Machine-learning estimates (not first-principles results):

1. monolayer h-BN on TiC(100): ML-r²SCAN+rVV10 with HSE06 band edges (remark: this method failed a lab check) electron Schottky barrier 3.08 eV
2. Sr0.5Pb0.5SnO3/Ba0.5Sr0.5Hf0.75Ti0.25O3, coherently strained to (001)-oriented CaTiO3: an ML model of a dielectric-dependent hybrid + spin-orbit coupling (remark: this method failed a lab check) VBM of Sr0.5Pb0.5SnO3 relative to Ba0.5Sr0.5Hf0.75Ti0.25O3 0.98 eV
3. PbHfO3/Ba0.5Ca0.5SnO3, coherently strained to (001)-oriented PbHfO3: an ML model of a dielectric-dependent hybrid + spin-orbit coupling (remark: this method failed a lab check) CBM of Ba0.5Ca0.5SnO3 relative to PbHfO3 -1.20 eV
4. C10H4Se2S2 in P21/c: ML-r²SCAN+rVV10 hole eff. mass 3.3 m₀
5. Y2NiSiO6 in Cm: ML-r²SCAN+U conduction-band effective mass 6.8 m₀
6. Sr5N2S2 in C2/m: ML-r²SCAN+rVV10 hole eff. mass 2.26 m₀
7. AlSn/a-SiO2: ML-DFT (r2SCAN) (remark: a learned potential made the glass) rigid work of separation 0.26 J m⁻²
8. single-layer Bi2Se3 contacted by AuAl2(111): ML-r²SCAN+rVV10 with HSE06 band edges (remark: this method failed a lab check) electron Schottky barrier -0.89 eV
9. LiNbO2(0001) on ScSi(010): ML-r²SCAN+rVV10 (remark: this method failed a lab check) ideal work of separation 1.29 J m⁻²
10. amorphous Si85Ta9Ti6 oxynitride with 6% N: an ML model of a learned potential density ρ 2.73 g/cm^3
11. K2CeAg2S4 in C2/m: ML-r²SCAN+rVV10 conduction-band effective mass 30 m₀
12. amorphous Bi10Si74Se16: ML-r²SCAN+rVV10 (remark: a learned potential made the glass) density ρ 3.76 g/cm^3
13. Ca5LaNi9 in P31m: ML-DFT (r2SCAN) (remark: without LO-TO splitting) maximum zone-center phonon frequency (no LO-TO splitting) 262 cm-1
14. Ra15HgSn8O32 in Pm, (100) surface: ML-DFT (r2SCAN) surface energy γ 0.67 J m⁻²
15. AlBiAu2Se2S2 in P1: ML-DFT (r2SCAN) electronic contribution to the dielectric constant from r2SCAN 8.1
16. amorphous Sb29Ge8Te45S18: ML-r²SCAN with HSE06's shift (remark: a learned potential made the glass; this method failed a lab check) predicted band gap energy by the Tauc method 0.82 eV